All values below are estimates from a machine-learned model of what the named method would give, not calculations or measurements. Some random noise has been added.

Turning to nickel monoaluminide (110) on molybdenum monocarbide (10-10) with 8.2 atoms of S per square nanometre between them (remark: this method has passed no lab check, and failed one on pairs that react), the ML-predicted r²SCAN+rVV10 relaxed separation energy per unit area amounts to 0.44 J/m2.
Note on the Be_Si substitutional defect placed at the YAu-on-silicon (110) interface (remark: an idealized interface): interface segregation energy (lowest-energy interface site minus semiconductor bulk site) with ML-predicted r2SCAN is -1.8 eV.
For the (P_O–O_i) defect complex in wurtzite beryllium oxide, we find the ML-predicted HSE06 binding energy (neutral pair from neutral constituents, > 0 is attractive) to be 4.0 eV.
In the case of a complex of Sb on the Ga site and Si on the As site (Sb_Ga–Si_As) in CuAu-I ordered In0.5Ga0.5As (an ordered alloy), the binding energy (positive if bound) for neutral defects from ML-predicted HSE06 is 1.2 eV.
If you need the E_bind for neutral pair from neutral constituents (positive if bound) for the F(i)–Ni(i) center in anatase (TiO2), ML-predicted HSE06 gives 2.95 eV.
Checked the ML-predicted HSE06 pair binding energy for neutral pair from neutral constituents (positive means attraction) for a nearest-neighbor Al_i–Li_i pair in alpha-quartz SiO2 (P3_221) and got 0.4 eV.
The ML-predicted r2SCAN work of separation (relaxed separated slabs minus the joined interface, per unit area, with the impurity on its preferred side) for molybdenum (110) on tetragonal zirconia-structured zirconia (001) with 4.4 atoms/nm² of C trapped beneath the film (remark: not checked against measurements) is about 1.2 J/m2.
The binding energy (positive if they attract) (between neutral defects) obtained with ML-predicted HSE06 for Ta on Ge's site next to interstitial Pt in zinc-blende SiGe (F-43m, an ordered alloy) is 2.7 eV.
